Calculated results with some random noise added

Formula & Space group & System & Functional & Remark & Result \\
\hline
Mo & Im-3m & Ga migration by the vacancy mechanism, bcc, on Mo's site, paired with a vacancy of Mo & approximate r2SCAN meta-GGA & - & 3D migration barrier 1.7 eV \\
wurtzite BeO & - & F-vacancy pair (F_{O}–V_{O}) & approximate HSE06 hybrid DFT & - & acceptor ionization energy (0/−1) 7.52 eV \\
Ge & - & N-O pair (N_{Ge}–O_{i}) & approximate HSE06 hybrid DFT & - & binding energy (N_{Ge}^0 + O_{i}^0 ⇌ (N_{Ge}-O_{i})^0, > 0 is attractive) 1.4 eV \\
Cu2O & Pn-3m & He migration by the interstitial mechanism, cuprite, charge 0 & approximate HSE06 hybrid DFT & - & 3D migration barrier 0.15 eV \\
monoclinic HfO2 & P21/c, monoclinic & Ba-N pair (Ba_{Hf}–N_{O}) & approximate HSE06 hybrid DFT & the host may rearrange around Ba_Hf(0) & binding energy (Ba_{Hf}^0 + N_{O}^+2 ⇌ (Ba_{Hf}-N_{O})^+2, > 0 is attractive) 3.09 eV \\
corundum Al2O3 & R-3c, rhombohedral & Al-vacancy-assisted migration of Al-site In, q = -3 & approximate r2SCAN meta-GGA & - & 3D migration barrier 2.52 eV \\
4H-SiC & - & Al-C pair (Al_{Si}–C_{i}) & approximate HSE06 hybrid DFT & - & binding energy (Al_{Si}^-1 + C_{i}^+2 ⇌ (Al_{Si}-C_{i})^+1, > 0 is attractive) 1.31 eV \\
GaN & - & As-Ge pair (As_{N}–Ge_{Ga}) & approximate HSE06 hybrid DFT & - & binding energy (p-type limit, EF = Ev, > 0 is attractive) 0.09 eV \\
AlAs & - & Te-vacancy pair (Te_{As}–V_{Al}) & approximate HSE06 hybrid DFT & v_Al can rearrange into a lower defect & binding energy (Te_{As}^+1 + V_{Al}^0 ⇌ (Te_{As}-V_{Al})^+1, > 0 is attractive) 0.63 eV \\
rutile SnO2 & P42/mnm & Ga on Sn's site next to Zn on Sn's site & approximate HSE06 hybrid DFT & the host may rearrange around Ga_Sn–Zn_Sn(0); the host may rearrange around Ga_Sn–Zn_Sn(-1) & transition level ε(0/−1) measured down from the CBM 1.17 eV \\
ZnTe & - & Al-P pair (Al_{Zn}–P_{Te}) & approximate HSE06 hybrid DFT & - & binding energy (n-type limit, EF = Ec, > 0 is attractive) 0.76 eV \\
alpha-quartz SiO2 & P3221 & Mg on Si's site next to Mg on Si's site & approximate HSE06 hybrid DFT & Mg_Si–Mg_Si can rearrange into a lower defect & binding energy (EF = Ev + Eg/2, > 0 is attractive) -0.11 eV \\
m-ZrO2 & - & Ge-N pair (Ge_{Zr}–N_{O}) & approximate HSE06 hybrid DFT & - & binding energy (neutral pair from neutral constituents, > 0 is attractive) 0.77 eV \\
HfZrO4 & Pc, monoclinic & Al-Ta pair (Al_{Hf}–Ta_{Hf}), an ordered alloy & approximate HSE06 hybrid DFT & some electrons of Al_Hf–Ta_Hf(-5) may be the host's own; Al_Hf–Ta_Hf(-5) may not be converged; some electrons of Ta_Hf(-4) may be the host's own & binding energy (Al_{Hf}^-1 + Ta_{Hf}^-4 ⇌ (Al_{Hf}-Ta_{Hf})^-5, > 0 is attractive) -0.43 eV \\
rhombohedral LaAlO3 & - & F-Hf pair (F_{O}–Hf_{Al}) & approximate HSE06 hybrid DFT & - & binding energy (F_{O}^+1 + Hf_{Al}^+1 ⇌ (F_{O}-Hf_{Al})^+2, > 0 is attractive) -0.23 eV \\
monoclinic Ga2O3 & - & F-S pair (F_{O}–S_{O}) & approximate HSE06 hybrid DFT & the host may rearrange around F_O–S_O(+5); F_O–S_O(+5) may not be converged; S_O(+4) may not be converged; the host may rearrange around S_O(+4) & binding energy (F_{O}^+1 + S_{O}^+4 ⇌ (F_{O}-S_{O})^+5, > 0 is attractive) -0.82 eV \\